A fitted model's guesses for materials that may not exist (not calculations):

With an ML model of a dielectric-dependent hybrid with spin–orbit coupling, we obtain for β-Al0.25In0.25Ga1.5O3/β-AlGa0.75In0.25O3, (001) orientation, at the in-plane lattice constant of β-Al1.25Ga0.75O3 (remark: this method failed a lab check) a conduction band offset Ec(β-AlIn0.25Ga0.75O3) − Ec(β-Al0.25In0.25Ga1.5O3) of 0.6 eV.

Calculations on LaScO3/PbTiO3, (001) orientation, at the in-plane lattice constant of AgNbO3 with an ML model of a dielectric-dependent hybrid with spin–orbit coupling (remark: this method failed a lab check) yield a conduction band offset Ec(PbTiO3) − Ec(LaScO3) of -2.8 eV.

With an ML model of a dielectric-dependent hybrid with spin–orbit coupling, we obtain for KTaO3/K0.5Na0.5Ta0.25Nb0.75O3, (001) orientation, at the in-plane lattice constant of Ca0.5Pb0.5SnO3 (remark: this method failed a lab check) a conduction band offset Ec(K0.5Na0.5Ta0.25Nb0.75O3) − Ec(KTaO3) of -0.5 eV.

Calculations on Ba0.5Sr0.5Zr0.25Sn0.75O3/LaGa0.5Al0.5O3, (001) orientation, at the in-plane lattice constant of SrTiO3 with an ML model of a dielectric-dependent hybrid with spin–orbit coupling (remark: this method failed a lab check) yield a conduction band offset Ec(LaAl0.5Ga0.5O3) − Ec(Ba0.5Sr0.5Zr0.25Sn0.75O3) of 0.8 eV.

With an ML model of a dielectric-dependent hybrid with spin–orbit coupling, we obtain for β-Ga1.75In0.25O3/β-AlGa0.75In0.25O3, (001) orientation, at the in-plane lattice constant of β-Al0.75In0.25GaO3 (remark: this method failed a lab check) a conduction band offset Ec(β-AlIn0.25Ga0.75O3) − Ec(β-In0.25Ga1.75O3) of 0.7 eV.

Calculations on Ca0.5Ba0.5SnO3/SrZrO3, (001) orientation, at the in-plane lattice constant of BaSnO3 with an ML model of a dielectric-dependent hybrid with spin–orbit coupling (remark: this method failed a lab check) yield a conduction band offset Ec(SrZrO3) − Ec(Ba0.5Ca0.5SnO3) of 2.4 eV.

Calculations on BiAlO3/LaIn0.5Al0.5O3, (001) orientation, at the in-plane lattice constant of La0.5Bi0.5Al0.5Sc0.5O3 with an ML model of a dielectric-dependent hybrid with spin–orbit coupling (remark: this method failed a lab check) yield a conduction band offset Ec(LaAl0.5In0.5O3) − Ec(BiAlO3) of 2.6 eV.

Calculations on Na0.5K0.5NbO3/Y0.5La0.5ScO3, (001) orientation, at the in-plane lattice constant of LSAT with an ML model of a dielectric-dependent hybrid with spin–orbit coupling (remark: this method failed a lab check) yield a conduction band offset Ec(La0.5Y0.5ScO3) − Ec(K0.5Na0.5NbO3) of 3.3 eV.

With an ML model of a dielectric-dependent hybrid with spin–orbit coupling, we obtain for CaSn0.5Zr0.5O3/Ca0.5Ba0.5SnO3, (001) orientation, at the in-plane lattice constant of Ba0.5Pb0.5Hf0.25Ti0.75O3 (remark: this method failed a lab check) a conduction band offset Ec(Ba0.5Ca0.5SnO3) − Ec(CaZr0.5Sn0.5O3) of -2.7 eV.

Calculations on PbSnO3/BaZr0.5Sn0.5O3 on La0.5Bi0.5In0.5Y0.5O3(001) with an ML model of a dielectric-dependent hybrid with spin–orbit coupling (remark: this method failed a lab check) yield a conduction band offset Ec(BaZr0.5Sn0.5O3) − Ec(PbSnO3) of 2.7 eV.

Calculations on β-AlGa0.75In0.25O3/β-Ga0.5Al1.5O3, (001) orientation, at the in-plane lattice constant of β-Al1.25Ga0.75O3 with an ML model of a dielectric-dependent hybrid with spin–orbit coupling (remark: this method failed a lab check) yield a conduction band offset Ec(β-Al1.5Ga0.5O3) − Ec(β-AlIn0.25Ga0.75O3) of 0.9 eV.

Calculations on β-Al0.5In0.25Ga1.25O3/β-Al1.25In0.5Ga0.25O3 on β-Sc2S3(001) with an ML model of a dielectric-dependent hybrid with spin–orbit coupling (remark: this method failed a lab check) yield a conduction band offset Ec(β-Al1.25In0.5Ga0.25O3) − Ec(β-Al0.5In0.25Ga1.25O3) of 0.2 eV.

Calculations on β-In0.5Al1.5O3/β-AlGa0.5In0.5O3, (010) orientation, at the in-plane lattice constant of β-Al1.5Ga0.5O3 with an ML model of a dielectric-dependent hybrid with spin–orbit coupling (remark: this method failed a lab check) yield a conduction band offset Ec(β-AlIn0.5Ga0.5O3) − Ec(β-Al1.5In0.5O3) of -0.9 eV.

With an ML model of a dielectric-dependent hybrid with spin–orbit coupling, we obtain for KSb0.5Ta0.5O3/PbSnO3, (001) orientation, at the in-plane lattice constant of KTaO3 (remark: this method failed a lab check) a conduction band offset Ec(PbSnO3) − Ec(KTa0.5Sb0.5O3) of -0.9 eV.

Calculations on KNb0.5Sb0.5O3/Ba0.5Pb0.5Hf0.25Sn0.75O3 on SrTiO3(001) with an ML model of a dielectric-dependent hybrid with spin–orbit coupling (remark: this method failed a lab check) yield a conduction band offset Ec(Ba0.5Pb0.5Hf0.25Sn0.75O3) − Ec(KNb0.5Sb0.5O3) of 0.0 eV.

With an ML model of a dielectric-dependent hybrid with spin–orbit coupling, we obtain for PbHfO3/K0.5Ag0.5NbO3 on SrTiO3(001) (remark: this method failed a lab check) a conduction band offset Ec(K0.5Ag0.5NbO3) − Ec(PbHfO3) of -0.9 eV.

Calculations on YScO3/LaLu0.25Sc0.75O3, (001) orientation, at the in-plane lattice constant of KTaO3 with an ML model of a dielectric-dependent hybrid with spin–orbit coupling (remark: this method failed a lab check) yield a conduction band offset Ec(LaSc0.75Lu0.25O3) − Ec(YScO3) of -0.2 eV.

With an ML model of a dielectric-dependent hybrid with spin–orbit coupling, we obtain for La0.5Bi0.5Al0.75Sc0.25O3/KNb0.5Ta0.5O3, (001) orientation, at the in-plane lattice constant of Ba0.5Sr0.5HfO3 (remark: this method failed a lab check) a conduction band offset Ec(KTa0.5Nb0.5O3) − Ec(La0.5Bi0.5Al0.75Sc0.25O3) of -1.0 eV.

Calculations on β-Ga0.75Al1.25O3/β-Al0.25In0.5Ga1.25O3, (010) orientation, at the in-plane lattice constant of β-Al0.75Ga1.25O3 with an ML model of a dielectric-dependent hybrid with spin–orbit coupling (remark: this method failed a lab check) yield a conduction band offset Ec(β-Al0.25In0.5Ga1.25O3) − Ec(β-Al1.25Ga0.75O3) of -1.7 eV.

With an ML model of a dielectric-dependent hybrid with spin–orbit coupling, we obtain for β-In0.5Al0.5GaO3/β-AlGa0.75In0.25O3, (010) orientation, at the in-plane lattice constant of β-AlGaO3 (remark: this method failed a lab check) a conduction band offset Ec(β-AlIn0.25Ga0.75O3) − Ec(β-Al0.5In0.5GaO3) of 0.8 eV.

Calculations on LaGaO3/BaSnO3, (001) orientation, at the in-plane lattice constant of SrTiO3 with an ML model of a dielectric-dependent hybrid with spin–orbit coupling (remark: this method failed a lab check) yield a conduction band offset Ec(BaSnO3) − Ec(LaGaO3) of -2.6 eV.

With an ML model of a dielectric-dependent hybrid with spin–orbit coupling, we obtain for Ag0.5K0.5SbO3/KTaO3, (001) orientation, at the in-plane lattice constant of KTa0.25Nb0.75O3 (remark: this method failed a lab check) a conduction band offset Ec(KTaO3) − Ec(K0.5Ag0.5SbO3) of 2.1 eV.

Calculations on β-Ga2O3/β-AlGaO3, (−201) orientation, at the in-plane lattice constant of β-AlIn0.5Ga0.5O3 with an ML model of a dielectric-dependent hybrid with spin–orbit coupling (remark: this method failed a lab check) yield a conduction band offset Ec(β-AlGaO3) − Ec(β-Ga2O3) of 0.8 eV.

With an ML model of a dielectric-dependent hybrid with spin–orbit coupling, we obtain for β-Ga1.75In0.25O3/β-AlGa0.75In0.25O3, (001) orientation, at the in-plane lattice constant of β-Al0.75Ga1.25O3 (remark: this method failed a lab check) a conduction band offset Ec(β-AlIn0.25Ga0.75O3) − Ec(β-In0.25Ga1.75O3) of 0.7 eV.